Learned estimates of DFT results:

Compound, Symmetry, Case, Functional, Remark, Result
Ba3ZrS5, Cccm, "missing Ba atom, under the most favorable growth conditions for the defect", ML-r2SCAN+rVV10 with HSE06 band edges, further charges may be stable, E_form (EF at midgap) 1.2 eV
amorphous Zr0.81Mg0.12Sr0.07O1.362N0.299, -, -, ML-r2SCAN+rVV10, a learned potential made the glass, tensile modulus 132 GPa
Ti2Re3C3, P63/mmc, -, ML-r2SCAN meta-GGA, -, formation energy per atom -0.5 eV per atom
orthorhombic nickel germanide (101) contact to orthorhombic disilicon dinitride oxide (100), -, -, ML-r2SCAN+rVV10 with HSE06 band edges, this method failed a lab check, ΦBn 4.2 eV
amorphous (ZnO)0.608(GeO2)0.361(In2O3)0.031, -, -, ML-r2SCAN+rVV10, a learned potential made the glass, energy of formation -1.7 eV per atom
Rh2In, Pnma, "Rh_i diffusion, path: the easiest", ML-r2SCAN on a learned potential's paths, -, diffusion barrier 0.6 eV
In2Ti3Si2O13, P31m, -, ML-r2SCAN meta-GGA, -, static relative permittivity 18
C32H30N2O8, P1, "(100) facet, from the bulk band edges", ML-HSE06 hybrid DFT, -, VBM depth below vacuum 5.8 eV